Estimates, from a fitted model

# ML-estimated bulk modulus [GPa]; ML-estimated thermal conductivity [W/(cm K)]
ZrZnCl6 | 14, 0.0118
Ru2C | 310, 0.191
Mg0.96Pb0.04 | 36, 0.59
Ce3C2 | 53, 0.0291
Al4Nb2Se4O19 | 52, 0.0212
TiIO | 35, 0.0288
Y0.45Bi1.55S3 | 46, 0.0071
Mg3Zn2Br10 | 20, 0.0113
Fe2O | 130, 0.108
Ca(RuSb3)4 | 100, 0.0221
Bi5Br3Ca2Mn3O11 | 52, 0.0128
Ho3Sm5O12 | 150, 0.0303
HoCu1.8Ge10.2 | 80, 0.147
Zr0.3Sc0.79F3.21 | 69, 0.053
Fd-3m Tb2Pd2O7 | 200, 0.0496
YbCr2As2 | 71, 0.084
HBrO3 | 17, 0.0147
TaSi2B2 | 220, 0.390
PdKF3 | 67, 0.0443
Ag3TlSe2 | 42, 0.00225
Co2Sc6La2O15 | 170, 0.0275
rhombohedral Te2O3 (R-3c, no. 167) | 47, 0.0287
Zn4Ta2O9 | 150, 0.0333
Cu3Br0.0196N0.9604O0.05 | 110, 0.0477